Estimates, from a fitted model

# ML-estimated volume modulus [gigapascals]; ML-estimated modulus of elasticity [gigapascals]; ML-estimated melting point [kelvin]; ML-estimated formation enthalpy per atom [eV/atom]; ML-estimated highest optical mode frequency [cm-1]
CaFe2As1.83P0.17 | 66 75 1400 -0.60 310
Fe0.48Ni0.52 | 180 200 1700 -0.06 270
PrYSe₂O₇ | 80 90 1400 -2.4 820
HoNb0.9Mg0.1S4 | 75 75 1600 -1.6 420
Nb₀.₂₄Mo₀.₇₆Ge₂ | 160 290 1700 -0.23 300
F | 4.0 9 78 -0.22 1100
Ca₆Ru₂I₃O₁₇ | 80 100 1500 -2.0 770
Ge₂Pd | 120 100 900 -0.34 220
Ca₃Cr₂(TiO₄)₃ | 160 230 2200 -3.2 780
SrFe₂S₀.₀₈Se₃.₉₂ | 29 37 1200 -0.9 310
RbSrF₃ | 43 55 1400 -3.7 320
trigonal Au₀.₅Pt₀.₅Sb₂ (P3̄m1) | 90 90 1000 -0.27 180
Fd-3m Mg0.6Mn0.4Cr2O4 | 200 200 2300 -2.5 680
BiPH₈ | 12 20 320 0.17 2600
olivine-type LiNiAsO₄ | 100 140 1500 -1.7 920
OBFe | 180 260 1600 -1.3 1000